We used a machine-learned model to estimate what the named method would give for every value below; these are not calculations or measurements. Some random noise has been added.

Going by estimated r2SCAN+rVV10, the impurity-modified work of separation for W(110)/WO2(111) (tugarinovite structure) with 1.4e15 atoms/cm² of Mg between film and substrate (remark: this method has passed no lab check, and failed one on pairs that react) should be about 2.00 J/m2.
When the first-neighbour pair formed by As occupying one Si site and a single Si vacancy in Si3N4 (P63/m) is treated with estimated HSE06, the pair binding energy (neutral charge states, negative if unbound) is about 4.58 eV.
Density functional theory with estimated HSE06 puts the binding energy (separated minus paired, all defects neutral) for the nearest-neighbour pair of Zr occupying one Ge site and substitutional In on the Ge site in Ge at about -0.4 eV.
Going by estimated r2SCAN, the bulk-to-interface transfer energy (dopant energy at the best interface site minus that in the semiconductor) for an extra Li atom between lattice sites at the amorphous Ga2O3/Ge(001) interface (remark: an idealized interface; a learned potential made the glass) should be about -3.0 eV.
Question: For an interface holding F at a coverage of 3/4 ML between NiAl(110) and VSi-ended A15-type V3Si(001) (remark: this method has passed no lab check, and failed one on pairs that react), what is the relaxed separation work in estimated r2SCAN+rVV10? Answer: 0.9 J/m².
[estimated HSE06] The binding energy for the 1NN complex of Co at an interstitial site with the O_i defect in GaP (F-43m) (remark: all defects neutral) is about 1.58 eV.
